Estimates for ideal, clean interfaces

tetragonal nickel fluoride (110) covered by hexagonal boron nitride (0001) by ML-r2SCAN+rVV10 -> W_sep 0.33 J/m^2
rhombohedral boron subphosphide (01-12) covered by hexagonal Ta2AlC(0001) by ML-r2SCAN+rVV10 (remark: this method failed a lab check: work of separation) -> W_sep 4.88 J/m^2